Surrogate-model predictions

surrogate HSE06 run on β-Ga2O3, N_i-N_i complex finished: binding energy for all-neutral constituents = 1.74 eV
estimated HSE06 run on diamond cubic Si (space group Fd-3m), nearest-neighbor pair of a Li atom at an interstitial site and interstitial Co finished: pair binding energy (Co_i(0) + Li_i(+1) + e⁻ → Co_i–Li_i(0)) = 0.27 eV
ML-HSE06 run on α-Al2O3, Ge on Al's site next to interstitial C finished: binding energy (positive if they attract) (between neutral defects) = 2 eV
ML-predicted HSE06 run on hexagonal La2O3 (space group P-3m1), nearest-neighbor pair of Si on the La site and N at an O site finished: neutral-state association energy = 3.03 eV
estimated HSE06 run on α-quartz SiO2, Li_Si-Sn_Si pair finished: binding energy evaluated at the valence band's top = 1.24 eV
surrogate HSE06 run on zinc-blende ZnS, nearest-neighbour pair of interstitial Zn and Sn substituting for Zn finished: binding energy (positive if they attract) (between neutral defects) = 1.19 eV
surrogate HSE06 run on β-Si3N4, Ga substituting for Si next to a Sc atom occupying a Si site finished: E_B (neutral) = 0.37 eV
ML-estimated HSE06 run on zinc-blende SiGe (space group F-43m), Sn_Si-Fe_i complex, an ordered alloy finished: binding energy for all-neutral constituents = 0.04 eV
ML-estimated HSE06 run on baddeleyite-type HfO2, interstitial F next to interstitial Ni finished: binding energy (Fermi level at the host's own trapped hole's level) = -0.55 eV
ML-estimated HSE06 run on rutile SnO2, complex of a La_Sn substitution and Mg on the Sn site finished: binding energy (attraction positive) for La_Sn(-1) + Mg_Sn(0) → La_Sn–Mg_Sn(-1) = 1.14 eV
ML-HSE06 run on rutile GeO2, Cl on the O sublattice paired with a vacant O site at nearest-neighbour distance finished: E_B (neutral) = 0.58 eV
ML-estimated HSE06 run on diamond, Ge_C substitution next to interstitial Cu finished: binding energy for Ge_C(0) + Cu_i(+1) → Ge_C–Cu_i(+1) = -0.01 eV
ML-HSE06 run on monoclinic ZrO2, complex of barium on the zirconium site and indium at a zirconium site finished: complex binding energy, Ba_Zr(0) + In_Zr(-1) → Ba_Zr–In_Zr(-1) = 0.82 eV
estimated HSE06 run on wurtzite AlN, Al monovacancy and an interstitial N atom on neighbouring sites finished: binding energy (positive if they attract) (v_Al(+1) + N_i(+2) → v_Al–N_i(+3)) = 3.5 eV
surrogate HSE06 run on 4H-SiC, first-neighbour pair formed by a single Ca atom replacing C and the Al_Si substitutional defect finished: binding energy (positive if they attract) (Fermi level at mid-gap) = 0.67 eV
ML-predicted HSE06 run on zinc-blende ZnTe, Ge on Zn's site next to N on Te's site finished: pair binding energy at total charge +1 = 0.87 eV
estimated HSE06 run on wurtzite GaN (space group P63mc), Ni_Ga-W_Ga pair finished: binding energy associated with Ni_Ga(-1) + W_Ga(+2) → Ni_Ga–W_Ga(+1) = 0.98 eV
ML-predicted HSE06 run on wurtzite BeO, Cu at a Be site paired with Mg on the Be site finished: binding energy, neutral complex from neutral partners = 0.13 eV
surrogate HSE06 run on anatase TiO2, Sc_Ti substitutional defect in the first coordination shell of Ta substituting for Ti finished: binding energy (positive if they attract) (Sc_Ti(-1) + Ta_Ti(+1) → Sc_Ti–Ta_Ti(0)) = 0.07 eV
surrogate HSE06 run on B4 ZnO, nearest-neighbor pair of a vacancy on the zinc site and yttrium at a zinc site finished: fixed-charge binding energy (q = 0) = 0.95 eV
ML-estimated HSE06 run on cubic Sc2O3 (space group Ia-3), complex of an extra, interstitial chromium atom and a chromium interstitial finished: binding energy (attraction positive) for Cr_i(0) + Cr_i(0) → Cr_i–Cr_i(0) = 1.02 eV
ML-estimated HSE06 run on Hf0.5Zr0.5O2 in hafnia's polar orthorhombic form, with Hf and Zr in alternate (001) planes, complex of Si on the Hf site and a Na atom at an interstitial site finished: binding energy (positive if they attract) (Si_Hf(-2) + Na_i(+1) → Si_Hf–Na_i(-1)) = 1.11 eV
estimated HSE06 run on c-In2O3, complex of the Ni-on-In substitution and F at a site normally held by O at nearest-neighbour separation finished: binding energy with pair and constituents neutral = 2.12 eV
ML-estimated HSE06 run on tungstenite (WS2) (space group P63/mmc), rhenium in place of one tungsten atom beside lanthanum in place of one tungsten atom finished: binding energy for La_W(-1) + Re_W(+1) → La_W–Re_W(0) = 0.64 eV
estimated HSE06 run on zinc-blende CdTe (space group F-43m), nearest-neighbour pair of S on the Te sublattice and Al on the Cd sublattice finished: binding energy (positive if they attract) (Al_Cd(+1) + S_Te(0) → Al_Cd–S_Te(+1)) = 0.04 eV
estimated HSE06 run on zinc-blende ZnSe, Be_Zn-Si_Zn pair finished: binding energy (positive if they attract) (between neutral defects) = 0.21 eV
ML-predicted HSE06 run on h-BN, single Ge atom replacing B directly beside Ba occupying one B site finished: energy lowering upon pairing, Ba_B(0) + Ge_B(+1) → Ba_B–Ge_B(+1) = 0.77 eV
estimated HSE06 run on bulk 2H-MoS2, In_Mo substitution next to a missing Mo atom finished: binding energy (positive if they attract) (In_Mo(-2) + v_Mo(-1) → In_Mo–v_Mo(-3)) = 0.3 eV
surrogate HSE06 run on 3C-GaP, nearest-neighbour configuration of an empty Ga lattice site and a single As atom replacing Ga finished: fixed-charge binding energy for As_Ga(+1) + v_Ga(-3) → As_Ga–v_Ga(-2) = 1.22 eV
surrogate HSE06 run on CuAu-I ordered InGaAs2 (space group P-4m2), nearest-neighbor pair of an extra, interstitial nickel atom and an indium vacancy, an ordered alloy finished: defect-pair binding energy for v_In(-1) + Ni_i(0) → v_In–Ni_i(-1) = 1.48 eV
surrogate HSE06 run on zinc-blende AlAs (space group F-43m), one Cu atom in place of a host Al atom next to a single C atom replacing As finished: binding energy when E_F lies at mid-gap = -0.58 eV
ML-estimated HSE06 run on zinc-blende GaAs (space group F-43m), N occupying one As site next to an interstitial K atom finished: charge-neutral pair binding energy = -0.03 eV